A Br dopant on a S site (Br_{S}) in Ir2S3 (Pbcn) was studied in ML-hybrid DFT (HSE06) (remark: further charges may be stable), where its acceptor ionization energy (0/1-) equals 1.76 eV.
Within ML-r²SCAN+rVV10, glassy Al22Ta9.2Hf4.3O64.5 (remark: a learned potential made the glass) is found to have a dens. of 5.73 g/cm³.